Machine-learning estimates, not calculations

surrogate HSE06 run on 3C-SiC (F-43m), one Cu atom in an interstitial position paired with a single Na interstitial at nearest-neighbour distance (remark: shallow levels aren't counted) finished: transition level for +2/0 relative to the VBM = 1.67 eV
ML-estimated HSE06 run on monoclinic HfO2, nearest-neighbor pair of a Mn interstitial and Mg in place of one Hf atom (remark: shallow levels aren't counted) finished: transition level above valence band (0/-1) = 3.38 eV
surrogate HSE06 run on zinc-blende ZnSe, Mo-on-Zn substitution in the first coordination shell of S on the Se sublattice (remark: shallow levels aren't counted) finished: transition level above valence band (0/-1) = 2.36 eV
estimated HSE06 run on beta-Si3N4 (P63/m), Si vacancy beside Ag replacing a Si atom (remark: shallow levels aren't counted) finished: transition level above valence band (-4/-5) = 3.69 eV
surrogate HSE06 run on bixbyite In2O3, Na_In-Be_i complex (remark: shallow levels aren't counted) finished: +1/0 level, VBM-referenced = 0.37 eV
estimated HSE06 run on rutile GeO2, interstitial Cu next to interstitial F (remark: shallow levels aren't counted) finished: transition level above valence band (+2/+1) = 0.61 eV
estimated HSE06 run on alpha-quartz SiO2 (P3221), Ag_Si substitution paired with a C_O substitution (remark: shallow levels aren't counted) finished: -2/-3 level, VBM-referenced = 6.18 eV
ML-predicted HSE06 run on zinc-blende SiGe (F-43m), complex of Ga at a Si site and Re on the Si site, an ordered alloy (remark: shallow levels aren't counted) finished: transition level above valence band (0/-1) = 0.86 eV
ML-HSE06 run on alpha-Al2O3 (R-3c), nearest-neighbour configuration of a single Fe interstitial and a single N interstitial (remark: shallow levels aren't counted) finished: +3/+2 ionization level above the VBM = 1.67 eV
estimated HSE06 run on cubic CaF2, one N atom in an interstitial position and the Ti_Ca substitutional defect side by side (remark: shallow levels aren't counted) finished: ε(+3/+2) − E_V = 2.61 eV
ML-predicted HSE06 run on wurtzite GaN (P63mc), 1NN complex of a single Ga vacancy with the Si_Ga substitutional defect (remark: shallow levels aren't counted) finished: transition level for 0/-1 relative to the VBM = 1.49 eV
ML-HSE06 run on zinc-blende GaAs (F-43m), Cl_As-Sn_Ga complex (remark: shallow levels aren't counted) finished: ε(+2/+1) above the valence band maximum = 0.31 eV